Neural-network predictions:

ML-DFT-r2SCAN run on HoAgS2 in P212121, #19 finished: maximum longitudinal piezoelectric coefficient e33* = 0.03 C/m²
ML-r2SCAN+rVV10 run on VS4I in P-1, #2 finished: tensile modulus = 25.2 GPa
ML-DFT-r2SCAN run on Mg3TeO6 in R-3, #148 finished: electron effective mass along the c axis = 0.46 mₑ
ML-DFT-r2SCAN run on Sc4Fe5Ga4 in I4/m, #87 finished: density ρ = 5.81 g/cm3
ML-DFT-r2SCAN run on ZrPtRhIn in F-43m, #216 finished: reflectivity (450 nm) = 45.3 %
ML-r2SCAN+rVV10 run on BaBeSb2 in I4/mmm, #139 finished: density of states at the Fermi energy including spin-orbit interaction = 0.163 per eV per atom
ML-DFT-r2SCAN run on Ba6RhPd2Pt in R3, #146 finished: abs. cross section per particle volume (small sphere in water, 400–700 nm) = 22.1 μm²/μm³
ML-DFT-r2SCAN run on Zr4InRh in P4/mmm finished: bulk modulus = 115 GPa
ML-DFT-r2SCAN run on LaTh3Ru4 in P-62m finished: maximum plasma energy ħω_p = 3.44 eV
ML-r2SCAN+U run on Li4PbCoO6 in C2 finished: separation of the two highest valence bands in the VBM spin channel = 0.086 eV
ML-r2SCAN+U run on FeScY2O6 in R3, #146, temperature: 300 K finished: 90% quantile of the κL-weighted phonon frequency distribution = 162 cm^-1
ML-DFT-r2SCAN run on HfTa(AsS4)3 in P-42m finished: vibrational free energy F_vib at T = 50 K = 41.3 meV per atom